Surrogate-model predictions

Within ML-predicted HSE06, the 1NN complex of the Sb-on-C substitution with one C atom in an interstitial position in 4H-SiC (remark: shallow levels aren't counted) is found to have a +2/+1 charge-state transition energy above the VBM of 1.17 eV. Within ML-predicted HSE06, a nearest-neighbor pair of an extra, interstitial nitrogen atom and a Li_i interstitial in monoclinic ZrO2 is found to have a charge-neutral pair binding energy of 3.14 eV. Within ML-predicted r2SCAN, Zr migration by the interstitial mechanism in ZnSe (F-43m) (zinc-blende, charge +1) is found to have a migration barrier of 1.46 eV. The V_In-Ni_i complex in CuAu-type InGaAs2 (an ordered alloy) was studied in ML-estimated HSE06, where its association energy for v_In(-1) + Ni_i(+1) → v_In–Ni_i(0) equals 1.65 eV. The Mo_Zn-Nb_Zn complex in wurtzite ZnO (P63mc) was studied in ML-HSE06, where its energy released by the reaction Mo_Zn(+3) + Nb_Zn(+3) → Mo_Zn–Nb_Zn(+6) equals -2.95 eV. Within ML-predicted r2SCAN, Pd_i carrying total charge 0 in fluorite CaF2 is found to have a diffusion barrier of 0.8 eV. A potassium interstitial paired with a vanadium interstitial in alpha-quartz silicon dioxide was studied in ML-HSE06 (remark: shallow levels aren't counted), where its (+1/0) defect level above the top of the valence band equals 5.22 eV. Within ML-predicted HSE06, Li on Ga's site next to Y on In's site in InGaZnO4 (P2/m) (an ordered alloy) is found to have a defect-pair binding energy for Li_Ga(+1) + Y_In(0) → Li_Ga–Y_In(+1) of 0.2 eV. As on N's site next to Sn on Si's site in β-Si3N4 was studied in ML-predicted HSE06, where its complex binding energy for total charge +1 equals 0.27 eV. A complex of a lattice vacancy and vanadium in an interstitial position in Si was studied in surrogate HSE06 hybrid DFT, where its pair binding energy (isolated defects minus complex) for V_Si′ + vanadium_i• ⇌ (V_Si-vanadium_i)× equals 2.79 eV. Within ML-estimated r2SCAN, As on O moving with a neighbouring V_O in the +1 charge state in anatase TiO2 is found to have an energy barrier for diffusion (excluding formation) of 2.21 eV. A complex of a vanadium interstitial and a substitutional Fe impurity at the Sc site in cubic O₃Sc₂ (Ia3̄, no. 206) was studied in estimated DFT-HSE06, where its binding energy of the complex (energy cost of separating the pair) for Fe_Sc⁰ + vanadiumᵢ³⁺ -> (Fe_Sc–vanadiumᵢ)³⁺ equals 0.44 eV. A nearest-neighbor pair of a Li atom at an interstitial site and a Li atom occupying a Sn site in rutile SnO2 (P42/mnm) was studied in ML-estimated HSE06, where its binding energy when E_F lies at mid-gap equals 2.06 eV. Within ML-predicted HSE06, a nearest-neighbor pair of a Fe_i interstitial and S substituting for N in cubic BN (remark: shallow levels aren't counted) is found to have a position of the +2/+1 level above the VBM of 2.95 eV. Within ML-estimated r2SCAN, Ti migration by the interstitial mechanism in BeO (P63mc) (wurtzite, charge +3) is found to have a migration barrier of 1.92 eV. Within surrogate HSE06, a Si atom occupying a Ga site next to interstitial Mn in beta-Ga2O3 (C2/m) (remark: shallow levels aren't counted) is found to have a thermodynamic charge transition level (+2/+1) from the valence band of 3.21 eV. Within ML-predicted HSE06, Sn on the Ga sublattice in the first coordination shell of one As atom in place of a host Ga atom in wurtzite GaN (P63mc) is found to have a binding energy evaluated at the conduction band's bottom of 0.2 eV. Within ML-estimated HSE06, the nearest-neighbour configuration of C occupying one N site and P occupying one N site in wurtzite AlN (P63mc) is found to have a binding energy (positive if they attract) (Fermi level at mid-gap) of 0.07 eV. The Ni_Hf-Na_i pair in HfO2 (Pca21) was studied in estimated HSE06, where its complex binding energy for total charge 0 equals 0.79 eV. The first-neighbour pair formed by one Ag atom in place of a host W atom and a single W vacancy in bulk 2H-WSe2 was studied in ML-HSE06, where its fixed-charge binding energy (q = -2) equals 1.41 eV. An extra, interstitial carbon atom next to a lithium interstitial in zinc-blende GaAs (F-43m) was studied in ML-predicted HSE06, where its binding energy (positive if they attract) (C_i(-1) + Li_i(+1) → C_i–Li_i(0)) equals 0.81 eV. A nearest-neighbor pair of Ga replacing a Si atom and C on the O site in zircon, ZrSiO4 was studied in ML-predicted HSE06 (remark: shallow levels aren't counted), where its transition level below conduction band (-2/-3) equals 2.05 eV. Se at a site normally held by S with one Si atom in place of a host W atom as its nearest neighbour in tungstenite (WS2) (P63/mmc) was studied in ML-estimated HSE06 (remark: shallow levels aren't counted), where its energy of the -1/-2 transition above the valence band top equals 0.75 eV. Within ML-HSE06, a single Cu interstitial directly beside a single Y vacancy in bixbyite Y2O3 is found to have a fixed-charge binding energy for v_Y(-2) + Cu_i(+2) → v_Y–Cu_i(0) of 3.61 eV.